* Ba$_3$BiC$_3$H$_3$TeIF$_6$ [P3], at a temperature of 300 K: ML-r²SCAN isotopically pure lattice thermal conductivity 1.56 W m⁻¹ K⁻¹